| formula | theory | unrelaxed work of separation [J/m²] |
|---|---|---|
| PdBi₂/1L PdS₂ contact | ML-r2SCAN+rVV10 | 0.39 |
| monolayer PbI2 on Hf(0001) | ML-r2SCAN+rVV10 | 2.65 |
| Fe(100)/1L GaSe contact | ML-r2SCAN+rVV10 | 1.81 |
| monolayer GaTe on As(01-12) | ML-r2SCAN+rVV10 | 0.28 |
| monolayer α-In2Se3 (tetrahedral In down) on VSe2 | ML-r2SCAN+rVV10 | 0.24 |
| Sn(101)/1L ZrNCl contact | ML-r2SCAN+rVV10 | 0.26 |
| monolayer MoSi2N4 on NiAl(110) | ML-r2SCAN+rVV10 | 0.33 |
| CoSi₂(111)/1L phosphorene contact | ML-r2SCAN+rVV10 | 1.28 |
| W(100)/1L arsenene contact | ML-r2SCAN+rVV10 | 5.23 |
| Ti₂CCl₂/1L InSe contact | ML-r2SCAN+rVV10 | 0.22 |
| Cd(0001)/1L BiOCl contact | ML-r2SCAN+rVV10 | 0.31 |
| Sn(100)/1L MoSi₂N₄ contact | ML-r2SCAN+rVV10 | 0.32 |
| monolayer HfSe2 on Y(0001) | ML-r2SCAN+rVV10 | 2.13 |
| monolayer HfS2 on In(001) | ML-r2SCAN+rVV10 | 0.45 |
| monolayer SnS on NbN(100) | ML-r2SCAN+rVV10 | 1.60 |
| TaN(100)/1L SnO contact | ML-r2SCAN+rVV10 | 1.64 |